Throughout this document, values are a machine-learned model's estimates of what the named functional would produce, not calculations or measurements. Some random noise has been added.

Turning to the As2Al2V cluster in diamond-cubic Ge (Fd-3m), the ML-estimated HSE06 total complex binding energy (summed formation energies of the neutral constituents minus that of the neutral cluster) amounts to about 3.9 eV.
The ML-estimated HSE06 result for the total binding energy (neutral cluster relative to all its separate neutral parts, positive if bound) of a single Be4V defect in diamond cubic silicon (Fd$\bar{3}$m, cubic) is 5.9 eV.
Applied to hydrogen at an interstitial site paired with germanium-site copper in zinc-blende SiGe (F-43m, alloy with ordered site occupancy), ML-estimated HSE06 gives the binding energy (neutral defects, isolated defects minus complex) as 1.7 eV.
The ML-estimated HSE06 data give the interstitial binding energy (relative to the existing neutral cluster and a distant neutral interstitial, positive if bound) for Si containing an interstitial vanadium atom attached to a complex of one vacancy and three S on adjoining lattice sites as 1.52 eV.
The ML-estimated HSE06 prediction for the binding energy of the added interstitial of a dopant-vacancy complex of composition Sn2V in silicon-I with the Hf interstitial attached (remark: all defects neutral) is 2.4 eV.
The ML-estimated HSE06 functional places the trapping energy (energy released when the neutral cluster binds one more neutral interstitial) for Al at an interstitial site bound to a vacancy whose nearest neighbours include four Te in α-germanium at 1.5 eV.
The E_bind (positive if bound) for neutral defects obtained with ML-estimated HSE06 for a vanadium atom occupying a Si lattice site paired with a Ni atom occupying a Ge lattice site in zincblende SiGe (F-43m, long-range-ordered alloy) is 1.5 eV.
We consider the vanadium interstitial attached to a complex of one vacancy and four Ge on adjoining lattice sites in diamond cubic Si (Fd-3m) (remark: all defects neutral), for which the ML-estimated HSE06 binding energy of the added interstitial is about 2.7 eV.
For In on Ge's site next to interstitial Co in zinc-blende SiGe (F-43m, an ordered alloy), ML-estimated HSE06 gives the association energy (positive = bound) for neutral defects as 1.1 eV.
We consider As on Si's site next to interstitial vanadium in diamond cubic Si (Fd-3m), for which the ML-estimated HSE06 binding energy (positive if they attract) (between neutral defects) is 0.8 eV.
For Bi on Ge's site next to Pt on Ge's site in zinc-blende SiGe (F-43m, an ordered alloy), the ML-estimated HSE06 complex binding energy (energy released on pairing) for neutral defects is about 1.13 eV.
For reference, the ML-estimated HSE06 association energy (neutral pair from neutral constituents, energy cost of separating the pair) for the La-Cu pair (La_Ge–Cu_Ge) in zinc-blende Si0.5Ge0.5 (an ordered alloy) is 1.8 eV.
For silicon containing the O interstitial attached to a vacancy decorated with three Sn on adjacent substitutional sites, we find the ML-estimated HSE06 trapping energy (energy released when the neutral cluster binds one more neutral interstitial) to be 1.5 eV.
Our ML-estimated HSE06 estimate of the interstitial trapping energy for diamond-cubic germanium (Fd-3m, No. 227) containing one Li atom in an interstitial position attached to the vacancy-centred Se2V cluster (remark: all defects neutral) is 1.8 eV.
Estimated E_b (neutral defects, > 0 is attractive) for a nearest-neighbor N_i–Br_Ge pair in zinc-blende Si0.5Ge0.5 (F-43m, modeled as an ordered alloy) (ML-estimated HSE06): 2.6 eV.
Going by ML-estimated HSE06, the pairing energy (positive means attraction) for neutral defects for a pair made of Co at a substitutional site and Hf at a substitutional site in Si-I should be 1.9 eV.
If ML-estimated HSE06 is used for substitutional Ti adjacent to interstitial Zr (Ti_Si–Zr_i) in diamond cubic Si (#227), the resulting binding energy (positive means attraction) for neutral defects is 1.4 eV.
As for a pair made of Ru in an interstitial position and Ti in an interstitial position in diamond-cubic germanium, the binding energy (positive if they attract) (between neutral defects) with ML-estimated HSE06 comes out at 1.9 eV.
